Surrogate-model predictions

With estimated HSE06, we obtain for a complex of Sn at the Ga position and interstitial Be in gallium(III) nitride (remark: shallow levels aren't counted) a transition level above valence band (+3/+1) of 2.64 eV.
With ML-HSE06, we obtain for Be on Si's site next to Zn on Si's site in α-quartz SiO2 [P3221] (remark: shallow levels aren't counted) a transition level above valence band (-2/-3) of 4.37 eV.
With ML-predicted HSE06, we obtain for a complex of K at the Zr position and La at the Zr position in monoclinic zirconium dioxide a binding energy (positive if they attract) (K_Zr(+1) + La_Zr(0) → K_Zr–La_Zr(+1)) of 0.57 eV.
Calculations on a complex of Li at the B position and Mn at the B position in c-boron arsenide with ML-predicted HSE06 yield a binding energy (positive if they attract) (Li_B(-1) + Mn_B(0) → Li_B–Mn_B(-1)) of 0.3 eV.
Calculations on a complex of C at the N position and Sn at the Al position in aluminum nitride with ML-predicted HSE06 (remark: shallow levels aren't counted) yield a transition level above valence band (+4/+1) of 0.05 eV.
With ML-estimated HSE06, we obtain for interstitial W (W_i) diffusion in gallium antimonide (charge state 0) a migration barrier of 0.97 eV.
Calculations on a complex of B at the Zr position and Mg at the Zr position in monoclinic HZO [Pc, no. 7] (an ordered alloy) with ML-predicted HSE06 yield a binding energy (positive if they attract) (B_Zr(0) + Mg_Zr(-1) → B_Zr–Mg_Zr(-1)) of 1.35 eV.
Calculations on a complex of B at the Al position and interstitial Ni in sapphire (aluminum oxide) with ML-HSE06 yield a binding energy (positive if they attract) (B_Al(-2) + Ni_i(0) → B_Al–Ni_i(-2)) of 2.08 eV.
With ML-HSE06, we obtain for a complex of a P-on-Ga antisite and interstitial H in gallium(III) phosphide a binding energy (positive if they attract) (P_Ga(+1) + H_i(-1) → P_Ga–H_i(0)) of 1.72 eV.
With ML-estimated HSE06, we obtain for diffusion of the Ni_Y-V_Y complex in cubic yttria [Ia-3, no. 206] (bixbyite, charge state +4) a migration barrier of 3 eV.
Calculations on Cu on Mg's site next to K on Mg's site in MgO [Fm-3m] with ML-predicted HSE06 yield a binding energy (positive if they attract) (Cu_Mg(-1) + K_Mg(-1) → Cu_Mg–K_Mg(-2)) of -0.1 eV.
With ML-predicted HSE06, we obtain for a complex of Ga at the In position and Na at the In position in bixbyite indium(III) oxide [Ia-3, no. 206] (remark: shallow levels aren't counted) a transition level above valence band (-1/-2) of 1.31 eV.
Calculations on a complex of Li at the Ge position and interstitial Cu in rutile germania [P42/mnm, no. 136] with ML-HSE06 yield a binding energy (positive if they attract) (Li_Ge(-3) + Cu_i(+2) → Li_Ge–Cu_i(-1)) of 3.76 eV.
With surrogate HSE06, we obtain for a complex of Se at the Si position and interstitial F in zinc-blende SiGe (an ordered alloy) a binding energy (positive if they attract) (between neutral defects) of 1.32 eV.
With surrogate HSE06, we obtain for Hf on Zn's site next to Na on In's site in InGaZnO4 [P2/m] (an ordered alloy) (remark: shallow levels aren't counted) a transition level above valence band (+2/+1) of 0.03 eV.
With ML-predicted r2SCAN, we obtain for Cd migration by the interstitial mechanism in HfO2 [P21/c] (monoclinic, charge +2) a migration barrier of 2.56 eV.